Surrogate-model predictions

At the ML-estimated r2SCAN+rVV10 level, cubic Laves phase YNi2 (110) grown on monoclinic Ta6S (001) shows a work of separation of 4.3 J/m².
According to ML-estimated r2SCAN+rVV10, Pnma PtGe(001) on I4/mcm AgAuF4(100) (remark: this method failed a lab check: work of separation) has a work of separation of 2 J/m².